Learned estimates of DFT results (not calculations)

A pair of Ag_Al and Al_Ag antisite defects in monoclinic AlAgTe2Pt2S4 (Cm) (charge: 0) was studied in ML-r²SCAN, where its energy to exchange two nearby atoms equals 0.73 eV.
Within ML-r²SCAN, the (021) surface of Fe2Ni3Tm (Cmmm) is found to have a work function of 3.76 eV.
Within an ML model of the study of adsorption in HSE06+D4 (starting from r2SCAN's structures), the (10-1) surface of Mg5GaGe (C2/m) is found to have an adsorption energy of H by HSE06+D4 of -0.32 eV.
non-crystalline S53Se37Sb10 was studied in ML-r2SCAN with HSE06's shift (remark: a learned potential made the glass; this method failed a lab check), where its predicted Tauc gap equals 1.65 eV.
cubic Cu3HfTe4 (100) (P-43m) was studied in ML-RPBE, where its adsorption energy of HCOO by RPBE equals -0.84 eV.
monoclinic La4Hf2ZrSe2O10 (P2_1) was studied in ML-r²SCAN, where its mean linear thermal expansion at 300 K equals 7.9 ppm/K.
a solid solution of sulfur in aluminum at a temperature of 550 K was studied in ML-r²SCAN, where its free energy of segregation to grain boundaries equals -1.06 eV.
Mn substituting for Ti in tetragonal ordered Hf0.75Ti0.25O2 (I-42m) (in the growth that favours it most) was studied in ML-r2SCAN with HSE06 band edges (remark: further charges may be stable), where its formation energy with Fermi level in mid gap equals 0.31 eV.